crystal & symmetry & system & method & remark & result \\
\hline
Ba$_{2}$CaPd$_{3}$Bi$_{4}$ & P$\bar{4}$m2, tetragonal & - & ML-r2SCAN+rVV10 & - & estimated energy gap 0.00 eV \\
orthorhombic perovskite NaVF$_{3}$ & - & - & ML-r2SCAN+U & without LO-TO splitting & top zone-centre optical mode 513 cm⁻¹ \\
non-crystalline magnesium aluminum silicon oxide (Al/(Mg+Al+Si) = 0.23, Si/(Mg+Al+Si) = 0.16) & - & - & an ML model of a learned potential & - & density 2.84 g/cm^3 \\
Be$_{0.6}$Zr$_{0.4}$O$_{1.4}$/Ge insulator-semiconductor interface & - & - & ML-r2SCAN with hybrid band edges & a learned potential made the glass; this method failed a lab check & CBO (Be$_{0.6}$Zr$_{0.4}$O$_{1.4}$ minus Ge) 2.80 eV \\
Th(100)/LaCd(100) & - & - & ML-r2SCAN+rVV10 & this method failed a lab check & work per unit area to separate the interface into two free surfaces 2.04 J m-2 \\
CaTi2O5 & Pbam & interstitial H & ML-r2SCAN with HSE06 band edges & further charges may be stable & E(+1/0) - E$_{VBM}$ 3.73 eV \\
AgScSe2 & R-3m & - & ML-r2SCAN & - & enthalpy of formation -1.25 eV per atom \\
Ta$_{2}$Ti$_{2}$FeNiGe$_{6}$ & P$\bar{6}$2m, hexagonal & - & ML-r2SCAN & - & shear elastic modulus 87 GPa \\
AgCuNa2Se4 & Fmm2 & - & ML-HSE06 & - & estimated energy gap 0.07 eV \\
Cs$_{2}$Re(NO)Br$_{5}$·2H$_{2}$O & P2$_{1}$/c, monoclinic & migration of the Cs vacancy, ion charge: 1, path: the easiest & ML-r2SCAN on a learned potential's paths & - & migration barrier 0.49 eV \\
FrMgAsPbCl$_{10}$ & Pbcm, orthorhombic & - & ML-r2SCAN & - & shear elastic modulus 6.4 GPa \\
C$_{16}$H$_{14}$IN$_{3}$O$_{2}$ & I4/mmm, tetragonal & - & ML-HSE06 & - & estimated energy gap 3.36 eV \\